Estimates, from a fitted model

# ML-estimated linear expansion coefficient [10⁻⁶/K]
Ca0.91Fe0.09O: 12.3
Sm2AgO4: 12.2
KSrF3: 23.3
Pr3Fe5Se12: 14.4
Sc0.55Zr0.45Al3: 14.2
Zn3AsN: 14.3
Li3V4Cl3O22: 25.8
LuScGe: 11.3
KYbS1.5W0.5O8: 13.1
YSiHS4: 11.6
MnSn: 18.6
Mg0.96Pd0.04: 24.9
Mo3Pd: 7.8
In6SiTe13: 14.6
Ti0.77Nb0.23: 9.5
Pr2Eu6Si6NiO25: 5.8
Yb0.08Lu1.92O3: 7.7
CaCdWF8: 11.8
Ba3Fe2(SiS4)3: 11.9
ScH3I6: 29.0
Ba4ErB3O10: 11.4
Co3Si4: 10.0
TbGa4: 16.8
Lu8Al3: 11.1